Compound & Symmetry & System & Theory & Remark & Result \\
\hline
CdCa$_{5}$O$_{6}$ & #12 & - & ML-r2SCAN, averaged at 300 K, over all directions & - & direction-averaged hole mass 2.44 m_e \\
ZnLiAsO$_{4}$ & #62 & (101) face & ML-r2SCAN+U & - & ionization energy 6.66 eV \\
Cu(110)/PdSe$_{2}$ monolayer & - & - & ML-r2SCAN+rVV10 & - & unrelaxed work of adhesion 1.90 J/m² \\
Au3In2Ga & Cmcm & - & ML-r2SCAN meta-GGA & - & room-temperature resistivity 14.5 μΩ·cm \\
Ag$_{2}$NiHfCa$_{2}$O$_{6}$ & #14 & calcium–silver anti-site defect pair, charge: 0 & ML-r2SCAN meta-GGA & - & antisite pair formation energy (nearby sites) 1.76 eV \\
monoclinic LaGeO2N & C2/c & - & ML-r2SCAN+rVV10 & - & predicted E$_{g}$ 3.75 eV \\
PbGeO$_{3}$/PbTi$_{0.75}$Ge$_{0.25}$O$_{3}$ heterojunction, coherently strained to (001)-oriented LSAT & - & - & an ML model of a dielectric-dependent hybrid+SOC & this method failed a lab check & valence band discontinuity ΔE$_{v}$ (positive if higher in PbGeO$_{3}$) -0.37 eV \\
SnSe & Pnma & Sb on Sn's site & ML-HSE06 hybrid DFT & further charges may be stable & (1-/0) acceptor level above the valence band 1.01 eV \\
glassy Si$_{11}$As$_{12}$Te$_{34}$S$_{43}$ (at.%) & - & - & ML-r2SCAN+D3 & a learned potential made the glass & ΔE$_{form}$ -0.17 eV/atom \\
β-Al$_{0.75}$In$_{0.25}$GaO$_{3}$/β-(Al$_{0.25}$Ga$_{0.75}$)$_{2}$O$_{3}$ heterojunction, coherently strained to (010)-oriented β-Al$_{0.25}$In$_{0.25}$Ga$_{1.5}$O$_{3}$ & - & - & an ML model of a dielectric-dependent hybrid+SOC & this method failed a lab check & valence band discontinuity ΔE$_{v}$ (positive if higher in β-Al$_{0.75}$In$_{0.25}$GaO$_{3}$) -0.07 eV \\
Ni$_{4}$CaAs$_{3}$ & #123 & - & ML-r2SCAN meta-GGA & - & Drude plasma energy ħΩ_p 4.51 eV \\
Ta$_{3}$AlN$_{6}$ & #162 & - & ML-r2SCAN meta-GGA & - & ΔE$_{f}$ -1.12 eV/atom \\
WFeNb$_{3}$Hf$_{3}$ & #107 & - & ML-r2SCAN meta-GGA & - & ΔE$_{f}$ 0.03 eV/atom \\
W$_{7}$MoAgV$_{7}$O$_{32}$ & #2 & - & ML-HSE06 hybrid DFT & - & high-frequency dielectric constant 6.70 \\
I4/mmm TiGa3(101) on I4/mmm Ca4Bi2O(001) & - & - & ML-r2SCAN+rVV10 & this method failed a lab check & W$_{sep}$ 1.17 J/m² \\
CsScSe$_{2}$O$_{6}$ & #173 & - & ML-HSE06 hybrid DFT & - & high-frequency dielectric constant 2.96 \\
monolayer arsenene on IrO2(110) & - & - & ML-r2SCAN+rVV10 with HSE06 band edges & this method failed a lab check & φ$_{Bn}$ 0.66 eV \\
CuLaO2 & P63/mmc & interstitial O, in the growth that favours it most & ML-r2SCAN with HSE06 band edges & further charges may be stable & formation energy ΔE$_{f}$ with the Fermi level at the center of the bandgap 0.52 eV \\
K3Y2ScSe6 & C2/m & - & ML-r2SCAN+rVV10 & - & hole effective mass 0.68 m_e \\
Sb(0001) on top of MoSi$_{2}$(001) (molybdenum disilicide type) & - & - & ML-r2SCAN+rVV10 & this method failed a lab check & W$_{sep}$ 0.98 J/m² \\
Al$_{2}$S$_{3}$ deposited on WS$_{2}$ monolayer & - & - & ML-r2SCAN with hybrid band edges & a learned potential made the glass; this method failed a lab check & electron barrier height 1.31 eV \\
Na7VO6 & Pna21 & neutral O vacancy, O-rich & ML-r2SCAN meta-GGA & - & formation energy 4.63 eV \\
AuAl$_{2}$(111)/MoSi$_{2}$N$_{4}$ monolayer & - & - & ML-r2SCAN+rVV10 & - & unrelaxed work of adhesion 0.30 J/m² \\
Ga$_{2}$Te$_{3}$ & #229 & (310) face & ML-r2SCAN meta-GGA & - & surface formation energy 0.08 J/m² \\
Y2Pd3MgAl4 & P-4m2 & - & ML-r2SCAN meta-GGA & - & Drude plasma energy ħΩ_p 5.04 eV \\
MgCa$_{4}$S$_{5}$ & #71 & at T = 300 K & ML-r2SCAN+rVV10 & - & κ$_{L}$ (isotopically pure) 7.7 W m-1 K-1 \\
ω-Hf & - & dilute limit of Mn doping & ML-r2SCAN meta-GGA & - & heat of solution ΔH$_{sol}$ from the pure element 0.48 eV \\
Sr3AgBiO6 & R-3c & (01-18) surface, from the bulk band edges & ML-HSE06 hybrid DFT & - & ionization energy 4.96 eV \\
FeYO$_{3}$ & #62 & (001) face, from the bulk band edges & ML-r2SCAN meta-GGA & - & ionization energy 5.50 eV \\
In$_{8}$Pd$_{4}$Ga & #139 & - & ML-r2SCAN meta-GGA & - & predicted E$_{g}$ 0.00 eV \\
monolayer MoSSe (S side down) on Nb(100) & - & - & ML-r2SCAN+rVV10 & - & unrelaxed work of adhesion 3.50 J/m² \\
AlGaP (Al content 50%)/Al$_{0.5}$Ga$_{0.5}$As$_{0.875}$P$_{0.125}$ heterojunction, coherently strained to (001)-oriented In$_{0.125}$Ga$_{0.875}$As & - & - & ML-HSE06+SOC & this method failed a lab check & valence band discontinuity ΔE$_{v}$ (positive if higher in Al$_{0.5}$Ga$_{0.5}$P) -0.25 eV \\